Approximate values: calculated results with some random noise added.

With approximate r2SCAN with HSE06 band edges, the φBn for RuSb deposited on Ge(111) (remark: this method failed its lab check) is 0.5 eV.
Our approximate HSE06 estimate of the pair binding energy (Mg_{Ga}′ + V_{N}^{•••} -> (Mg_{Ga}-V_{N})^{••}, energy cost of separating the pair) for Mg on Ga's site next to a vacancy of N in wurtzite GaN (P63mc) is 1.80 eV.
For reference, the approximate r2SCAN with HSE06 band edges φBp for Ag3In deposited on Si(100) (remark: this method failed its lab check) is 0.53 eV.
Next is a-Ti0.50Si0.50/Si contact sample #1 with Si-site S in the film (site #1, neighbors 4 × Ti, 1 × Si), where approximate r2SCAN (VASP, unrelaxed, k points: 2) puts the n-SBH change at -0.04 eV.
The value we adopt for the approximate r2SCAN free energy of solute segregation to grain boundaries of Ta with Te in solid solution (600 K) is about -0.97 eV.
The φBp for Ta3Sn on BeTe(001) (remark: this method failed its lab check), according to approximate r2SCAN with HSE06 band edges, is about 0.9 eV.
Approximate r2SCAN puts the migration barrier in all three dimensions for Zn migration by the vacancy mechanism in TaC (Fm-3m, rock-salt, on Ta's site, paired with a vacancy of Ta) (remark: The lowest form has the vacancy as far from the guest as the definition allows, so they may repel, and be kept together only by the definition) at 4.91 eV.
Q: What is the approximate r2SCAN with HSE06 band edges φBp for Ru2Si on AlP(110) (remark: this method failed a lab check: a barrier's change between two contacts on one III–V crystal; this method failed a lab check: a barrier's change between two nitrides or other such compounds on Si or Ge)? A: 1.77 eV.
If approximate r2SCAN is used for the Ti_{Hf}–Al_{Hf} complex in hafnia (No. 29), the resulting metastable E(4−/5−) - E_VBM is 4.69 eV.
Estimated energy at the top of the highest solute-atom jump for diffusion of the Re_{Ta}-V_{Ta} complex in bcc tantalum (approximate r2SCAN): 2.45 eV.
Approximate HSE06 puts the pair binding energy (neutral pair from neutral constituents, energy cost of separating the pair) for the Na_{Mg}–N_{O} complex in rock-salt magnesium oxide at 1.34 eV.
Next is Pt in Ti at 750 K, where approximate r2SCAN puts the most negative segregation energy at about -0.57 eV.
